These calculated values have been blurred a little, so none is exact

approximate HSE run on C in Fd-3m, O on C's site next to a vacancy of C finished: transition level above valence band (-1/-2) = 5.11 eV
approximate HSE run on Si (silicon), Cr–Au complex (Cr_i–Au_Si) finished: binding energy (positive if they attract) (Au_Si(-1) + Cr_i(0) → Au_Si–Cr_i(-1)) = 0.8 eV
approximate HSE run on GaAs (gallium arsenide), S–S complex (S_As–S_As) (remark: the host may rearrange around S_As–S_As(0)) finished: binding energy (positive if they attract) (Fermi level at the conduction band's bottom) = 0.33 eV
approximate HSE run on 4H-silicon carbide in P6_3mc, no. 186, defect pair of a vanadium substitutional on Si and a Ge substitutional on Si finished: transition level above valence band (+1/0) = 1.84 eV
approximate HSE run on zinc-blende boron nitride, Si–Si complex (Si_B–Si_B) finished: binding energy (positive if they attract) (Si_B(0) + Si_B(+1) → Si_B–Si_B(+1)) = 0.89 eV
approximate HSE run on AlN (aluminum nitride), vacancy–Hf complex (V_N–Hf_Al) (remark: Hf_Al–v_N(+4) may not be converged; at or just beyond a band edge in HSE06) finished: transition level above valence band (+4/+3) = 0.1 eV
approximate HSE run on monoclinic HfO2 in P21/c, La on Hf's site next to S on O's site (remark: La_Hf–S_O(+5) may not be converged; the host may rearrange around La_Hf–S_O(+3); the host may rearrange around La_Hf–S_O(+5); a level of La_Hf–S_O may be missing) finished: transition level below conduction band (+5/+3) = 4.66 eV
approximate HSE run on theta-Al2O3 in C2/m, vacancy of Al next to interstitial H finished: binding energy (positive if they attract) (between neutral defects) = 5.86 eV